Wherever a method is named below, the value is a machine-learned estimate of what it would give, not a calculation or measurement. Some random noise has been added.

For the segregation energy per dopant atom for the ScSb/Si(001) interface with an extra sodium atom between lattice sites (remark: an idealized interface), the estimated r2SCAN meta-GGA value is about -1.6 eV.
Next is Ag(111) on Hf-terminated HfB2(0001) (aluminium diboride structure) with a sheet density of 5.0e14 oxygen atoms per cm² between them (remark: not checked against measurements), where estimated r2SCAN meta-GGA puts the relaxed film-substrate work of separation at 1.8 J m⁻².
For the LaGe (relaxed from COD 7222537)/Ge(110) interface with an interstitial gold atom (remark: an idealized interface), the segregation energy (best interface site versus semiconductor bulk, negative values favour pile-up) expected from estimated r2SCAN meta-GGA is -2.7 eV.
Q: What is the estimated HSE06 hybrid DFT pair binding energy for neutral pair from neutral constituents (positive means attraction) for the copper–strontium complex (Cu_i–Sr_Si) in quartz (SiO2) (P3_221)? A: 7.4 eV.
For the segregation energy (negative when the best interface site is more stable than a site inside the semiconductor) for substitutional indium in the interfacial region of VRh3/Si(111) (remark: an idealized interface), the estimated r2SCAN meta-GGA value is about -1.2 eV.
